Predictions of a model fitted to DFT for real and hypothetical materials (not first-principles results).

an ML model of a dielectric-dependent hybrid + SOC run on β-Ga1.75In0.25O3/β-AlGa0.5In0.5O3 interface, strained to β-Al0.25Ga1.75O3 (010) (remark: this method failed a lab check) finished: electron barrier from the first layer into the second = 0.25 eV
an ML model of a dielectric-dependent hybrid + SOC run on YInO3/BaTiO3 interface, strained to Ba0.5Pb0.5Sn0.5Ti0.5O3 (001) (remark: this method failed a lab check) finished: electron barrier from the first layer into the second = -1.46 eV
an ML model of a dielectric-dependent hybrid + SOC run on β-Al1.5In0.25Ga0.25O3/β-Al0.25In0.25Ga1.5O3 interface, strained to β-AlGaO3 (001) (remark: this method failed a lab check) finished: electron barrier from the first layer into the second = -0.91 eV
an ML model of a dielectric-dependent hybrid + SOC run on Pb0.5Sr0.5SnO3/CaGe0.5Sn0.5O3 interface, strained to PbZr0.25Sn0.75O3 (001) (remark: this method failed a lab check) finished: electron barrier from the first layer into the second = -0.39 eV
an ML model of a dielectric-dependent hybrid + SOC run on Ba0.5Ca0.5Zr0.25Sn0.75O3/Pb0.5Sr0.5TiO3 interface, strained to SrZr0.5Hf0.5O3 (001) (remark: this method failed a lab check) finished: electron barrier from the first layer into the second = -0.90 eV
an ML model of a dielectric-dependent hybrid + SOC run on LaLu0.75Al0.25O3/Pb0.5Ca0.5SnO3 interface, strained to KTaO3 (001) (remark: this method failed a lab check) finished: electron barrier from the first layer into the second = -2.90 eV
an ML model of a dielectric-dependent hybrid + SOC run on BiGaO3/SrTiO3 on La0.5Y0.5Ga0.25Sc0.75O3(001) (remark: this method failed a lab check) finished: electron barrier from the first layer into the second = -0.29 eV
an ML model of a dielectric-dependent hybrid + SOC run on SrTi0.5Zr0.5O3/Y0.5La0.5ScO3 interface, strained to LaSc0.25In0.75O3 (001) (remark: this method failed a lab check) finished: electron barrier from the first layer into the second = 1.69 eV
an ML model of a dielectric-dependent hybrid + SOC run on BiSc0.5Al0.5O3/PbSnO3 interface, strained to PrScO3 (001) (remark: this method failed a lab check) finished: electron barrier from the first layer into the second = -0.18 eV
an ML model of a dielectric-dependent hybrid + SOC run on LaIn0.75Sc0.25O3/NaNb0.5Ta0.5O3 interface, strained to Sr0.5Pb0.5Hf0.5Ti0.5O3 (001) (remark: this method failed a lab check) finished: electron barrier from the first layer into the second = -2.15 eV
an ML model of a dielectric-dependent hybrid + SOC run on β-Ga2O3/β-Al0.25Ga1.75O3 on β-Al0.5Ga1.5O3(001) (remark: this method failed a lab check) finished: electron barrier from the first layer into the second = 0.20 eV
an ML model of a dielectric-dependent hybrid + SOC run on β-In0.25Ga1.75O3/β-Al1.5In0.5O3 on β-Al0.25Ga1.75O3(−201) (remark: this method failed a lab check) finished: electron barrier from the first layer into the second = 1.03 eV
an ML model of a dielectric-dependent hybrid + SOC run on β-Al0.75Ga1.25O3/β-Al1.5In0.5O3 on β-AlGaO3(010) (remark: this method failed a lab check) finished: electron barrier from the first layer into the second = -0.08 eV
an ML model of a dielectric-dependent hybrid + SOC run on β-Al0.25In0.25Ga1.5O3/β-Ga1.25Al0.75O3 interface, strained to β-Al0.75In0.25GaO3 (010) (remark: this method failed a lab check) finished: electron barrier from the first layer into the second = 0.79 eV
an ML model of a dielectric-dependent hybrid + SOC run on NaNbO3/SrTi0.75Hf0.25O3 interface, strained to SrTiO3 (001) (remark: this method failed a lab check) finished: electron barrier from the first layer into the second = 0.39 eV
an ML model of a dielectric-dependent hybrid + SOC run on K0.5Ag0.5TaO3/K0.5Ag0.5NbO3 on SrTiO3(001) (remark: this method failed a lab check) finished: electron barrier from the first layer into the second = -0.71 eV
an ML model of a dielectric-dependent hybrid + SOC run on BaZr0.5Sn0.5O3/LaScO3 on LaScO3(001) (remark: this method failed a lab check) finished: electron barrier from the first layer into the second = 0.04 eV
an ML model of a dielectric-dependent hybrid + SOC run on K0.5Na0.5Ta0.75Nb0.25O3/PbTiO3 interface, strained to NdScO3 (001) (remark: this method failed a lab check) finished: electron barrier from the first layer into the second = -0.09 eV
an ML model of a dielectric-dependent hybrid + SOC run on Ca0.5Pb0.5Zr0.75Hf0.25O3/CaGe0.25Hf0.75O3 interface, strained to LSAT (001) (remark: this method failed a lab check) finished: electron barrier from the first layer into the second = 0.89 eV
an ML model of a dielectric-dependent hybrid + SOC run on CaSn0.75Ge0.25O3/LaAl0.5Sc0.5O3 on PrScO3(001) (remark: this method failed a lab check) finished: electron barrier from the first layer into the second = 2.49 eV
an ML model of a dielectric-dependent hybrid + SOC run on PbTiO3/LaYO3 on AgTa0.25Sb0.75O3(001) (remark: this method failed a lab check) finished: electron barrier from the first layer into the second = 3.47 eV
an ML model of a dielectric-dependent hybrid + SOC run on KNb0.25Ta0.75O3/La0.5Bi0.5In0.5Y0.5O3 interface, strained to Ba0.5Ca0.5ZrO3 (001) (remark: this method failed a lab check) finished: electron barrier from the first layer into the second = 1.46 eV
an ML model of a dielectric-dependent hybrid + SOC run on NaSbO3/KTaO3 interface, strained to LaScO3 (001) (remark: this method failed a lab check) finished: electron barrier from the first layer into the second = 1.36 eV
an ML model of a dielectric-dependent hybrid + SOC run on KTaO3/AgNbO3 interface, strained to CaHfO3 (001) (remark: this method failed a lab check) finished: electron barrier from the first layer into the second = -0.65 eV